Surrogate-model predictions

crystal  theory  remark  work of interfacial separation [J m⁻²]
monoclinic Sr2B2O5(001)/cubic Dy2O3(110)  ML-r2SCAN+rVV10  -  2
P63/mmc Ru(10-11) on P63mc GaN(10-10)  ML-r2SCAN+rVV10  this method failed a lab check: work of separation  2.7